1. amorphous Fe$_{58}$Zr$_{31}$Ni$_{11}$: ML-DFT (r2SCAN) (remark: a learned potential made the glass) mean bond length 2.773 Å